# Surrogate-model predictions for possibly hypothetical materials (not simulated directly)

ML-r²SCAN predicts that SrPm$_{3}$Au$_{10}$ (space group I4/mmm) (remark: without LO-TO splitting) has a top zone-centre optical mode of 149 cm⁻¹. ML-r2SCAN+rVV10 predicts that ordered SrTa$_{1.2}$Nb$_{0.8}$N$_{4}$ (space group Cmcm) (remark: without LO-TO splitting) has a top zone-centre optical mode of 958 cm⁻¹. ML-HSEsol predicts that LiSc$_{4}$I$_{5}$ (space group C222$_{1}$) (remark: without LO-TO splitting) has a top zone-centre optical mode of 336 cm⁻¹. ML-PBEsol+U predicts that CuSrPdO$_{4}$ (space group Imma) (remark: without LO-TO splitting) has a top zone-centre optical mode of 602 cm⁻¹.